glassy SnGeGaOx (Sn:Ge:Ga = 53:29:18) was studied in ML-DFT-r2SCAN (remark: a learned potential made the glass), where its static dielectric constant equals 12.4. PbSn0.75Ti0.25O3/KNbO3 on SrHfO3(001) was studied in an ML model of a dielectric-dependent hybrid + SOC (remark: this method failed a lab check), where its electron barrier from the first layer into the second equals -0.95 eV. trigonal YTi3Nb6C14(11-20) surface [P3m1, trigonal] was studied in ML-RPBE, where its adsorption energy of COOH by RPBE equals -1.70 eV. tetragonal TiMn5Al4(112) surface [P4/mmm, tetragonal] was studied in ML-DFT-r2SCAN, where its work function equals 4.38 eV. hexagonal Nb3Al3Te2Pd6W [P63/mmc, hexagonal] was studied in ML-DFT-r2SCAN, where its bulk modulus equals 112 GPa. La3Al4Ga2Sb9 [P21/c] (at 300 K) was studied in ML-r²SCAN+rVV10, where its isotopically pure lattice thermal conductivity equals 1.84 W/(m K). Within ML-DFT-HSE06, orthorhombic dysprosium aluminate(100) surface (from the bulk band edges) (remark: 4f levels left out) is found to have an ionization potential of 7.88 eV. Within ML-r²SCAN+rVV10, amorphous Nb45Ti32Sn16Ni7 oxide (remark: a learned potential made the glass) is found to have a density of 4.68 g/cm³.